Estimates for ideal, clean interfaces

compound  method  remark  work of separation [J/m^2]
B2 NdHg(110)/trigonal Co2AlSi2(0001) junction  surrogate r2SCAN+rVV10  -  2.47
hexagonal Zr5Ge3(0001)/cubic Na2S(111) junction  surrogate r2SCAN+rVV10  this method failed a lab check: work of separation  1.27
Sr(001) on GeO2(0001) (quartz structure)  surrogate r2SCAN+rVV10  this method failed a lab check: a work of adhesion's change between two substrates  2.34
Fm-3m Rb2PtCl6(111) on P-6m2 InSe(0001)  surrogate r2SCAN+rVV10  -  0.23
orthorhombic CaAg(001)/trigonal Sc2C(0001) junction  surrogate r2SCAN+rVV10  -  1.74
rhombohedral NaScO2(0001)/cubic NaF(100) junction  surrogate r2SCAN+rVV10  -  0.46
Ta(110) in contact with Y-terminated YB2(0001)  surrogate r2SCAN+rVV10  this method has passed no lab check, and failed one on pairs that react  2.85
wurtzite CuI(11-20)/monoclinic TiS3(001) junction  surrogate r2SCAN+rVV10  -  0.21
monoclinic TiO(201)/trigonal SrMg2As2(10-11) junction  surrogate r2SCAN+rVV10  this method failed a lab check: work of separation  1.43
RuAl(110) in contact with HfSiO4(100)  surrogate r2SCAN+rVV10  this method failed a lab check: a work of adhesion's change between two substrates  1.01
hexagonal LiPd(10-11)/cubic Si(110) junction  surrogate r2SCAN+rVV10  this method failed a lab check: work of separation  2.65
L12-ordered CuAu3(110)/orthorhombic Y4C5(100) junction  surrogate r2SCAN+rVV10  -  2.25
CsCl-type YAg(110)/trigonal Mg4Ta2O9(0001) junction  surrogate r2SCAN+rVV10  this method failed a lab check: work of separation  1.16
hexagonal YGa2(11-20)/cubic NaBr(110) junction  surrogate r2SCAN+rVV10  this method failed a lab check: work of separation  0.5
tetragonal TiAlN2(001) [rock salt (100)]/hexagonal perovskite Ba5Nb4O15(0001) junction  surrogate r2SCAN+rVV10  this method failed a lab check: work of separation  1.13
CrSi2-type NbGe2(10-10)/trigonal MgI2(01-11) junction  surrogate r2SCAN+rVV10  this method failed a lab check: work of separation  0.92
tetragonal NbAs(001)/MAX-phase V2GaC(0001) junction  surrogate r2SCAN+rVV10  -  4.68
hexagonal Mg(10-10)/cubic Ti2C(100) junction  surrogate r2SCAN+rVV10  -  1.81
tetragonal Hf5Te4(100)/γ-Sr2GeSe4(100) junction  surrogate r2SCAN+rVV10  this method failed a lab check: work of separation  0.82
Os(0001) in contact with PtSi(111)  surrogate r2SCAN+rVV10  this method has passed no lab check, and failed one on pairs that react  3.75
cubic SrTe(100)/cubic PbSe(110) junction  surrogate r2SCAN+rVV10  -  0.45
body-centered cubic Nb(111)/oP10-CrB4(001) junction  surrogate r2SCAN+rVV10  -  4.45
Os(0001) in contact with YSi(111)  surrogate r2SCAN+rVV10  this method has passed no lab check, and failed one on pairs that react  3.68
cubic Ir(100)/L12 VRh3(111) junction  surrogate r2SCAN+rVV10  -  5.61
face-centered cubic Pd(110)/orthorhombic V3B4(110) junction  surrogate r2SCAN+rVV10  -  4.2
body-centered cubic Mo(110)/cubic SrPd2(100) junction  surrogate r2SCAN+rVV10  -  3.04
Fm-3m Cu(111) on P312 SrGeTeO6(0001)  surrogate r2SCAN+rVV10  this method failed a lab check: work of separation  0.43
cubic CrN(100)/tetragonal AgLaOS(001) junction  surrogate r2SCAN+rVV10  -  1.34
hexagonal C(0001)/tetragonal PdHg(110) junction  surrogate r2SCAN+rVV10  -  0.4
P21/c Pd7Se2(001) on P-4m2 AlInP2(100) [zincblende (110)]  surrogate r2SCAN+rVV10  this method failed a lab check: work of separation  2.11
cubic YZn(110)/C49 ZrSi2(021) junction  surrogate r2SCAN+rVV10  -  2.51
Ba(110) in contact with TaN-terminated ε-TaN-type TaN(0001)  surrogate r2SCAN+rVV10  this method has passed no lab check, and failed one on pairs that react  2.62